Provenance: each value below was estimated by a machine-learned model emulating the named method, and none was calculated or measured. Some random noise has been added.

The predicted pair stabilization energy (energy saved by combining two neutral defects into a neutral complex) for the Na_i defect and Cd occupying one Si site on neighbouring sites in SiGe, ordered as zinc blende (the real alloy is random), using ML-estimated HSE06, is about 1.9 eV.
Turning to rutile GeO2 containing one Cl atom in an interstitial position and C occupying one O site as nearest neighbours (remark: all defects neutral), the ML-estimated HSE06 binding energy amounts to 2.5 eV.
The table lists the ML-estimated r2SCAN+rVV10 interfacial work of separation (both surfaces relaxed, impurity retained by the one that binds it more strongly) for the Sb(0001)/monazite-type LaPO4(010) junction incorporating Cl at a coverage of 2.00 ML (remark: this method failed a lab check: a work of adhesion's change between two substrates) as 0.2 J/m2.
In the ML-estimated HSE06 description of the MgZn3V cluster in germanium (remark: all defects neutral), the total cluster binding energy is 3.7 eV.
Evaluating the neutral binding energy (referenced to the two isolated neutral defects, positive if pairing is favoured) for a single Co interstitial directly beside La substituting for Ge in SiGe with ML-estimated HSE06 gives about 2.42 eV.
Result for a substitutional Be atom at the junction of IrSn2 and Si(110) (remark: an idealized interface), ML-estimated r2SCAN level, segregation energy (final minus initial energy as the dopant leaves the semiconductor interior for the best interface site): about -2.08 eV.
Result for an interface between HfSi (FeB type) and SiGe(110) containing a single Hf interstitial (remark: an idealized interface), ML-estimated r2SCAN level, segregation energy (dopant energy at the best interface site minus that inside the semiconductor): -2.6 eV.
When one Co atom in an interstitial position immediately neighbouring Au substituting for Ge in SiGe, ordered as zinc blende (the real alloy is random) is treated with ML-estimated HSE06, the neutral binding energy (referenced to the two isolated neutral defects, positive if pairing is favoured) is about 0.99 eV.
